Sc3PdO6 [R-3], temperature: 300 K; ML-DFT (r2SCAN); lattice thermal conductivity without isotope scattering: 10.9 W/(m K)